Values estimated by a neural network (not first-principles results).

ML-r²SCAN+rVV10 shifted to the HSE06 gap run on PbHgBr2 in R3m finished: onset of direct absorption at 10 per μm = 3.39 eV